Predictions of a model fitted to DFT for possibly hypothetical materials.

Calculations on Au and Cu on each other's sites in orthorhombic In2Cu21RuAu3 in Cmc2_1 (charge: 0) with ML-r2SCAN yield an energy cost of swapping two nearby atoms of -0.2 eV.
With ML-r2SCAN+rVV10, we obtain for Ga and Ni on each other's sites in trigonal Ga2Ni in P31m (charge: 0) an energy cost of swapping two nearby atoms of 1.3 eV.
Calculations on Hf and Al on each other's sites in tetragonal Hf2Al in I4/mmm (charge: 0) with ML-r2SCAN yield an energy cost of swapping two nearby atoms of 1.6 eV.
Calculations on Cu and Si on each other's sites in Ta2CuSi2 in C2/m (charge: 0) with ML-r2SCAN yield an energy cost of swapping two nearby atoms of 1.4 eV.
With ML-r2SCAN, we obtain for In and N on each other's sites in rhombohedral InGaN2 in R-3c (charge: 0) an energy cost of swapping two nearby atoms of 8.5 eV.
Calculations on Ge and Ca on each other's sites in cubic Ca2GeO4 (calcium orthogermanate) in Fd-3m (charge: 0) with ML-r2SCAN yield an energy cost of swapping two nearby atoms of 2.7 eV.
Calculations on Ge and Fe on each other's sites in trigonal Fe3Co2Ge in P-3m1 (charge: 0) with ML-r2SCAN yield an energy cost of swapping two nearby atoms of 0.6 eV.
With ML-r2SCAN, we obtain for La and Ca on each other's sites in tetragonal LaCaSn in I4/mmm (charge: 0) an energy cost of swapping two nearby atoms of 0.3 eV.
Calculations on Bi and Pb on each other's sites in tetragonal Pb8Bi in I4/mmm (charge: 0) with ML-r2SCAN yield an energy cost of swapping two nearby atoms of -0.1 eV.
With ML-r2SCAN, we obtain for Al and Lu on each other's sites in cubic Lu3Al5O12 (lutetium aluminum garnet) in Ia-3d (charge: 0) an energy cost of swapping two nearby atoms of 3.4 eV.
Calculations on Co and Cr on each other's sites in tetragonal Cr2FeCo9 in P4/mmm (charge: 0) with ML-r2SCAN yield an energy cost of swapping two nearby atoms of -0.2 eV.
Calculations on Si and Sc on each other's sites in orthorhombic ScSi (scandium monosilicide) in Cmcm (charge: 0) with ML-r2SCAN yield an energy cost of swapping two nearby atoms of 5.3 eV.